A fitted model's guesses for possibly hypothetical materials

ML-HSE06 with spin-orbit coupling where it matters, over all directions run on La2Al2Ga6O15 [P-3] finished: electron effective mass = 0.39 electron masses
ML-r2SCAN+rVV10 run on RbYTeSe [R3m] finished: predicted band gap = 1.70 eV
ML-r2SCAN+rVV10 with HSE06 band edges run on c-BN(111)A deposited on rhombohedral gallium(10-11), fit 4 finished: valence offset (film less substrate) = -2.40 eV
ML-DFT (r2SCAN) run on CoNiGe2 [Pmn2_1], (1 0 0) face finished: surface energy = 1.81 J/m²
ML-BEEF-vdW, on RPBE's structures run on Hf3Zr6Ti8N19 [R-3m], (10-14) surface finished: adsorption energy of Cl by BEEF-vdW = -2.17 eV
ML-r2SCAN+rVV10 with HSE06 band edges run on R-3m RbTmS2(0001) on P21/m TiS3(101) (remark: 4f levels left out) finished: valence offset (film less substrate) = 0.53 eV
ML-RPBE run on Ta9Te8 [P1], (100) surface finished: adsorption energy of OH by RPBE = -0.54 eV
ML-DFT (r2SCAN) run on Sc5As4S [Immm], (0 1 1) face finished: surface energy = 1.00 J/m²